Surrogate-model predictions

cubic CdS(110) on a NaYS2(10-14) substrate
functional: ML-r2SCAN+rVV10
work of separation: 0.67 J/m²

Ni(100) on a Si(110) substrate
functional: ML-r2SCAN+rVV10
remark: this method failed a lab check: work of separation
work of separation: 4.35 J/m²

P-3m1 HfTe2(0001) on Pm-3m PaIr3(100)
functional: ML-r2SCAN+rVV10
work of separation: 1.39 J/m²

WN(10-10) on a PtTe2(0001) substrate
functional: ML-r2SCAN+rVV10
work of separation: 0.55 J/m²

hexagonal C(0001) on a TmIn3(111) substrate
functional: ML-r2SCAN+rVV10
work of separation: 0.46 J/m²

YGe3(010) on a Ru5Si3(010) substrate
functional: ML-r2SCAN+rVV10
work of separation: 3.73 J/m²

P63/mmc NiSb(10-10) on Pm-3m TiRu(110)
functional: ML-r2SCAN+rVV10
work of separation: 2.58 J/m²

MoO3(100) covered by AgMg(110)
functional: ML-r2SCAN+rVV10
remark: this method failed a lab check: a work of adhesion's change between two substrates
work of separation: 2.13 J/m²

Rh(111) on a CaMoO4(101) substrate
functional: ML-r2SCAN+rVV10
remark: this method failed a lab check: work of separation
work of separation: 0.89 J/m²

TiSi(110) covered by Cu(111)
functional: ML-r2SCAN+rVV10
remark: this method has passed no lab check, and failed one on pairs that react
work of separation: 2.71 J/m²

W2B(101) on a PtSe2(0001) substrate
functional: ML-r2SCAN+rVV10
work of separation: 1.84 J/m²

Pm-3m CoGa(110) on Pnma YScO3(110)
functional: ML-r2SCAN+rVV10
remark: this method failed a lab check: work of separation
work of separation: 0.88 J/m²